Learned estimates of DFT results for possibly hypothetical materials (not first-principles results):

Crystal	Symmetry	System	Functional	Remark	Result
Al₇₂O₇₁N₂₄Se	Cm, no. 8	-	ML-r²SCAN	-	K_0 206 GPa
Ga2Se5	C2	-	ML-r2SCANh	-	static dielectric constant κ 13.0
amorphous Al45Si41Y14 oxide	-	-	ML-r²SCAN	a learned potential made the glass	E_form -3.13 eV per atom
FeN (iron mononitride)	Immm, no. 71	(101) slab	ML-GGA-PBEsol	-	surface energy σ 1.41 J/m2
Ti₃Sb contact to AlSb(001)	-	-	ML-r2SCAN with HSE06 band edges	this method failed a lab check	Schottky barrier to the conduction band 0.99 eV
CaYIO₆	P-31c, no. 163	-	ML-r²SCAN	-	shear elastic modulus 47.1 GPa
Li₄In₃RhO₈	R-3m, no. 166	-	ML-r²SCAN	-	CBM effective mass 0.64 m₀
amorphous Lu36Ge23Se41	-	-	ML-r2SCAN+rVV10	a learned potential made the glass	mass density ρ_m 7.83 g/cm³
S₁₈H₁₁N₃O₂	P1, no. 1	-	ML-r2SCAN+rVV10	-	CBM effective mass 4.5 m₀
Pd(111) on a corundum-structured Al₂O₃(0001) substrate	-	-	ML-r2SCAN+rVV10 with HSE06 band edges	-	Schottky barrier to the conduction band 5.82 eV
Bi3Cu on amorphous Al2O3	-	-	ML-r²SCAN	a learned potential made the glass; this method failed a lab check	gate electrode EWF 4.36 eV
Co(0001) on a zinc blende-structured BN(110) substrate	-	-	ML-r2SCAN+rVV10 with HSE06 band edges	-	Schottky barrier to the conduction band 3.02 eV
Sn(100)/1L-SnS₂	-	-	ML-r2SCAN+rVV10	-	ideal work of separation (unrelaxed) 0.45 J/m2
amorphous Ta91Si6Zn3 oxide	-	-	ML-r²SCAN	a learned potential made the glass	static relative permittivity 17.6
YAlCo₂Ir₄Pd₄	P-3m1, no. 164	-	ML-r²SCAN	-	plasma frequency 3.64 eV
AcNiGe(001)	P4/nmm, no. 129	-	ML-r2SCAN+rVV10	-	electron work function 2.27 eV